# Learned estimates of DFT results (not simulated directly)

Q: What does ML-r²SCAN+rVV10 give for LaH2(111) (Fm-3m) on top of TlF3(010) (Pnma) (remark: this method failed a lab check)?
A: The W_sep is 4.4 J m-2.

Task: estimate the ML-r²SCAN+rVV10 result for K2PdCl4(001) (P4/mmm) on top of BN(110) (F-43m) (remark: this method failed a lab check).
Answer: W_sep 0.2 J m-2

Task: estimate the ML-r²SCAN+rVV10 result for IrO2(110) (P42/mnm) on top of CuBSe2(110) (I-42d) (remark: this method failed a lab check).
Answer: W_sep 1.5 J m-2

Task: estimate the ML-r²SCAN+rVV10 result for VTc(110) (Pm-3m) on top of BaS(100) (Fm-3m) (remark: this method failed a lab check).
Answer: W_sep 1.3 J m-2